Formula	Functional	Remark	Ec − EF at the interface [eV]
Ag₂F(101̄0) (P3̄m1)/CaCl₂(010) (Pnnm) interface	ML-r2SCAN+rVV10 with HSE06 band edges	this method failed a lab check	4.00
YSi₂(001) (I4₁/amd)/LaOS(111) (Cmce) interface	ML-r2SCAN+rVV10 with HSE06 band edges	this method failed a lab check	1.63
MnSb(101̄0) (P6₃/mmc)/BaCu₂Se₂(100) (Pnma) interface	ML-r2SCAN+rVV10 with HSE06 band edges	this method failed a lab check	0.87
Mo(110) (Im3̄m)/LiF(100) (Fm3̄m) interface	ML-r2SCAN+rVV10 with HSE06 band edges	this method failed a lab check	5.48
P6/mmm TaB2(10-12) on I41/amd TaBO4(110)	ML-r2SCAN+rVV10 with HSE06 band edges	this method failed a lab check	1.05
MoB₂(101̄4) (R3̄m)/Sm₂O₂S(011̄1) (P3̄m1) interface	ML-r2SCAN+rVV10 with HSE06 band edges	this method failed a lab check; 4f levels left out	1.39
Cmcm NiB(110) on C2/m Lu2Si2O7(110)	ML-r2SCAN+rVV10 with HSE06 band edges	this method failed a lab check	2.44
P6/mmm NbAu2(11-20) on Fm-3m SrS(100)	ML-r2SCAN+rVV10 with HSE06 band edges	this method failed a lab check	0.83
HfW₂(111) (Fd3̄m)/Ge₄As₂Te₇(0001) (R3̄m) interface	ML-r2SCAN+rVV10 with HSE06 band edges	this method failed a lab check	0.11
Pm-3m TmTl(110) on Pnna BiTaO4(010)	ML-r2SCAN+rVV10 with HSE06 band edges	this method failed a lab check; 4f levels left out	0.70
HfB₁₂(110) (Fm3̄m)/BaZrO₃(100) (Pm3̄m) interface	ML-r2SCAN+rVV10 with HSE06 band edges	this method failed a lab check	1.17
LaCuO₃(011̄2) (R3̄c)/TlBiS₂(0001) (R3̄m) interface, coincidence cell 2	ML-r2SCAN+rVV10 with HSE06 band edges	this method failed a lab check	0.25
SrGa₄(112) (I4/mmm)/Cu₂CdSnTe₄(001) (I4̄2m) interface	ML-r2SCAN+rVV10 with HSE06 band edges	this method failed a lab check	0.10
Pnnm Zr2Se(010) on Fd-3m Bi2Sn2O7(110)	ML-r2SCAN+rVV10 with HSE06 band edges	this method failed a lab check	0.59
Au(100) (Fm3̄m)/Ag₂SeO₄(011) (Fddd) interface	ML-r2SCAN+rVV10 with HSE06 band edges	this method failed a lab check	0.75
LaMg₃(111) (Fm3̄m)/KNiF₃(100) (Pm3̄m) interface	ML-r2SCAN+rVV10 with HSE06 band edges	this method failed a lab check	1.80
MoSi₂(101) (I4/mmm)/ZnSe(100) (F4̄3m) interface	ML-r2SCAN+rVV10 with HSE06 band edges	this method failed a lab check	1.17
TmTl(110) (Pm3̄m)/GeAsSe(001) (Pnna) interface	ML-r2SCAN+rVV10 with HSE06 band edges	this method failed a lab check; 4f levels left out	1.17
ZrGe(110) (Pnma)/NaI(110) (Fm3̄m) interface	ML-r2SCAN+rVV10 with HSE06 band edges	this method failed a lab check	1.52
Au(100) (Fm3̄m)/InGaP₂(001) (P4̄m2) [zincblende (100)] interface	ML-r2SCAN+rVV10 with HSE06 band edges	this method failed a lab check	1.07
Ni₂Si(100) (Pnma)/LaYO₃(100) (Pnma) interface	ML-r2SCAN+rVV10 with HSE06 band edges	this method failed a lab check	2.89
I4/mmm In(101) on P63/mmc InSe(0001)	ML-r2SCAN+rVV10 with HSE06 band edges	this method failed a lab check	-0.31
Fd-3m TiW(111) [bcc (111)] on P63mc CdS(11-20)	ML-r2SCAN+rVV10 with HSE06 band edges	this method failed a lab check	0.04
Hf(0001) (P6₃/mmc)/AlN(0001)B (P6₃mc) interface, coincidence cell 3	ML-r2SCAN+rVV10 with HSE06 band edges	this method failed a lab check	1.47